Machine-learning estimates, not calculations

GaN (gallium nitride), Na_Ga–O_i complex | estimated HSE (remark: shallow levels aren't counted) | transition level above valence band (-1/-2) 1.84 eV
monoclinic HfO2 (P21/c), Be on Hf's site next to N on O's site | ML-estimated HSE (remark: shallow levels aren't counted) | transition level above valence band (+2/+1) 2.07 eV